# Surrogate-model predictions for known or invented materials (not calculations)

ML-r2SCAN+rVV10 predicts that monolayer GaS on PdBi2 has an unrelaxed W_sep of 0.25 J m⁻².

ML-r2SCAN+rVV10 gives amorphous Si67P17Fe16 oxide (remark: a learned potential made the glass) a mass density ρm of 2.53 g/cc.

ML-r2SCAN+rVV10 gives amorphous 47TiO2-43ZrO2-10HfO2 (mol%) (remark: a learned potential made the glass) an energy of formation ΔEf of -3.51 eV per atom.

ML-r2SCANh gives Mg2Se4Si in I-4, No. 82 (remark: without LO-TO splitting) an ω_max(Γ) of 415 cm-1.

ML-r²SCAN predicts that a-Nb26Sb17Se57 (remark: a learned potential made the glass) has a static dielectric constant ε0 of 21.0.

ML-HSE06 + SOC predicts that the interface of AlSb0.375As0.625 with MgTe0.75Se0.25, strained to GaSb (001) (remark: this method failed a lab check) has a valence band discontinuity ΔEv (positive if higher in AlAs0.625Sb0.375) of 1.00 eV.

ML-r2SCAN with HSE06's shift predicts that a-Bi34As7Se59 (remark: a learned potential made the glass; this method failed a lab check) has a predicted Tauc bandgap Eg of 1.40 eV.

ML-r²SCAN gives Te2GaAs in P4/mmm a G of 29.9 GPa.

ML-r2SCAN+rVV10 with HSE06 band edges predicts that CuZn(110)/rutile-structured MgF2(110) has an n-type SBH of 2.89 eV.

ML-r²SCAN predicts that Li5N4Nb9Si6 in P4/mbm, No. 127 has a bulk modulus of 152 GPa.

ML-r2SCAN+rVV10 with HSE06 band edges predicts that monolayer PbI2 on ZrSiTe (remark: this method failed a lab check) has an n-type SBH of 0.71 eV.

ML-r²SCAN gives chromium niobate in I41md, No. 109 a formation energy of -2.74 eV per atom.

ML-r2SCAN+rVV10 predicts that dicesium pentasulfide in P212121, No. 19 has an effective mass of holes of 7.5 mₑ.

ML-r²SCAN gives an AgAlTe4Zn2(010) slab in Pc, No. 7 a surface energy of 0.24 J m⁻².

ML-r²SCAN predicts that CsLi2PS4 in I-42m, No. 121 has an optical dielectric constant calculated with r2SCAN of 3.72.

ML-r2SCAN+rVV10 with HSE06 band edges gives Cu(111)/sinoite-structured Si2N2O(010) an n-type SBH of 4.25 eV.

ML-r²SCAN predicts that LaP12Ti4 in Im-3, No. 204 has a bulk modulus of 121 GPa.

ML-r²SCAN predicts that AlTl in contact with HfSiO4 (remark: a learned potential made the glass) has a rigid work of separation of 0.53 J m⁻².

ML-r2SCAN+rVV10 predicts that C12H9BrN2O2S in P-1 has an effective mass of holes of 7.9 mₑ.

ML-r2SCAN+U+rVV10 and HSE06 predicts that NH4NiVO4·H2O in Pmn21 has a high-frequency relative permittivity of 3.18.

ML-r2SCAN+rVV10 predicts that amorphous 85.2La2O3-9.3ZrO2-5.6HfO2 (mol%) (remark: a learned potential made the glass) has an energy of formation ΔEf of -3.67 eV per atom.

ML-r2SCAN with HSE06 band edges gives Ag3In on H-terminated diamond(001) (remark: this method failed a lab check) an n-type SBH of 4.91 eV.

ML-r2SCAN with HSE06 band edges predicts that the GaN(000-1)/TaGe2 interface (remark: this method failed a lab check) has an n-type SBH of 0.67 eV.

ML-HSE06 gives Sr2W3O8 in Cm a predicted band gap of 1.85 eV.